Machine-learning estimates, not calculations

Task: estimate the ML-estimated HSE06 result for Ti on the Hf sublattice in the first coordination shell of the Ta-on-Hf substitution in ferroelectric orthorhombic HfO2 (remark: shallow levels aren't counted).
Answer: -3/-4 level relative to the VBM 5.51 eV